Machine-learning estimates, not calculations

## 4H-SiC, Hf substituting for Si next to P at a C site
estimated HSE06 results
energy lowering upon pairing, Hf_Si(0) + P_C(+1) → Hf_Si–P_C(+1): 0.05 eV

## β-Ga2O3, single Al atom replacing Ga paired with Na on the Ga sublattice at nearest-neighbour distance
ML-estimated HSE06 results
binding energy associated with Al_Ga(0) + Na_Ga(+1) → Al_Ga–Na_Ga(+1): 0.15 eV

## silicon, C_Si-Pd_Si pair
surrogate HSE06 results
charge-neutral pair binding energy: 0.62 eV

## monoclinic HfO2 (P21/c), vacancy of O next to interstitial Hf
ML-HSE06 results
pair binding energy for a Fermi level at the conduction band's bottom: 2.16 eV

## bixbyite In2O3 (Ia-3), As_O-Hf_In complex
ML-HSE06 results
remark: shallow levels aren't counted
+4/+2 level below the conduction band minimum: 1.43 eV

## monoclinic ZrO2, single Ba atom replacing Zr with one Li atom in place of a host Zr atom as its nearest neighbour
ML-predicted HSE06 results
binding energy (attraction positive) for Ba_Zr(-2) + Li_Zr(-3) → Ba_Zr–Li_Zr(-5): -0.46 eV

## wurtzite GaN (P63mc), single Y atom replacing Ga adjacent to Mn occupying one Ga site
estimated HSE06 results
remark: shallow levels aren't counted
ε(+2/+1) above the valence band maximum: 0.39 eV

## θ-Al2O3 (C2/m), nearest-neighbour configuration of Li occupying one Al site and a single Cl atom replacing O
ML-estimated HSE06 results
stabilization energy of the pair in Cl_O(+1) + Li_Al(-2) → Cl_O–Li_Al(-1): 2.08 eV

## wurtzite AlN (P63mc), Be_i-N_i complex
surrogate HSE06 results
remark: shallow levels aren't counted
transition level above valence band (+2/+1): 0.86 eV

## zinc-blende InP, interstitial Cl atom in the first coordination shell of K at a site normally held by In
estimated HSE06 results
binding energy for all-neutral constituents: 1.49 eV

## BN (F-43m), one F atom in an interstitial position in the first coordination shell of the La-on-B substitution
surrogate HSE06 results
remark: shallow levels aren't counted
energy of the +2/+1 transition above the valence band top: 0.07 eV